ML estimates for possibly hypothetical materials.

With ML-HSE06 + SOC, we obtain for the junction between Ga0.875In0.125As and Ge0.1875Si0.8125, (110) orientation, at the in-plane lattice constant of Si (remark: this method failed a lab check) a valence-band offset (In0.125Ga0.875As minus Si0.8125Ge0.1875) of 0.42 eV. With ML-r²SCAN, we obtain for titanium in iridium at 750 K a free energy of grain boundary segregation of -0.20 eV. Calculations on In0.4375Ga0.5625As/In0.125Al0.75Ga0.125As0.0625P0.0625Sb0.875 on GaSb(110) with ML-HSE06 + SOC (remark: this method failed a lab check) yield a valence-band offset (In0.4375Ga0.5625As minus In0.125Al0.75Ga0.125As0.0625P0.0625Sb0.875) of -0.09 eV. Calculations on Rb3AuPb4 (space group Pmmn, no. 59) with ML-r²SCAN (remark: without LO-TO splitting) yield an ω_max(Γ) of 139 cm-1. Calculations on Pa(101) (I4/mmm) with a V2AlC(0001) (P6_3/mmc) overlayer with ML-r2SCAN+rVV10 (remark: this method failed a lab check) yield a work of separation of 4.08 J m-2. With ML-HSE06 + SOC, we obtain for Al0.5Ga0.5N/In0.0625Al0.5Ga0.4375N on GaN(10−10) (remark: this method failed a lab check) a conduction-band offset (In0.0625Al0.5Ga0.4375N minus Al0.5Ga0.5N) of -0.18 eV. Calculations on the junction between β-AlGa0.5In0.5O3 and β-AlGaO3, (010) orientation, at the in-plane lattice constant of β-Al1.25Ga0.75O3 with an ML model of a dielectric-dependent hybrid + SOC (remark: this method failed a lab check) yield a conduction-band offset (β-AlGaO3 minus β-AlIn0.5Ga0.5O3) of 1.27 eV. With ML-r2SCAN with HSE06 band edges, we obtain for NbB2 deposited on InGaAs2(001) (remark: this method failed a lab check) a ΦBn of -0.11 eV.